Predictions of a model fitted to DFT for known or invented materials (not calculations)

Within ML-r2SCAN+rVV10, amorphous TiLaHfOx (Ti:La:Hf = 63:19:18) (remark: a learned potential made the glass) is found to have a density of 5.52 g/cm³.
amorphous Ge–P–Te–S (27 at.% Ge, 10 at.% P, 59 at.% Te and 4 at.% S) was studied in ML-r2SCAN+rVV10 (remark: a learned potential made the glass), where its density equals 5.10 g/cm³.
amorphous Co50Fe21Si13Pb16 was studied in ML-r2SCAN (remark: a learned potential made the glass), where its density equals 8.79 g/cm³.
Within ML-r2SCAN+rVV10, amorphous aluminum tantalum oxide (Ta/(Al+Ta) = 0.14) (remark: a learned potential made the glass) is found to have a density of 4.24 g/cm³.
amorphous Hf92Lu8 oxynitride with 14% N was studied in ML-r2SCAN+rVV10 (remark: a learned potential made the glass), where its density equals 9.69 g/cm³.
Within ML-r2SCAN+rVV10, amorphous Al-Mg-Zr-Si-O-N (cation ratio Al:Mg:Zr:Si = 45:26:24:5, N/(N+O) = 0.15) (remark: a learned potential made the glass) is found to have a density of 3.74 g/cm³.
Within ML-r2SCAN, amorphous Ni–Fe–Hf–Si (50 at.% Ni, 23 at.% Fe, 12 at.% Hf and 15 at.% Si) (remark: a learned potential made the glass) is found to have a density of 9.18 g/cm³.
Within ML-r2SCAN+rVV10, amorphous Sr45Se42P8K5 oxide (remark: a learned potential made the glass) is found to have a density of 4.25 g/cm³.
Within ML-r2SCAN+rVV10, amorphous Sb–Te–Se (23 at.% Sb, 73 at.% Te and 4 at.% Se) (remark: a learned potential made the glass) is found to have a density of 5.84 g/cm³.
Within ML-r2SCAN, amorphous Ta–Zr–B (43 at.% Ta, 29 at.% Zr and 28 at.% B) (remark: a learned potential made the glass) is found to have a density of 10.89 g/cm³.
Within ML-r2SCAN+rVV10, amorphous NbGeSiOx (Nb:Ge:Si = 51:28:21) (remark: a learned potential made the glass) is found to have a density of 3.61 g/cm³.
Within ML-r2SCAN+rVV10, amorphous In27Sb15Ge8S50 (remark: a learned potential made the glass) is found to have a density of 4.67 g/cm³.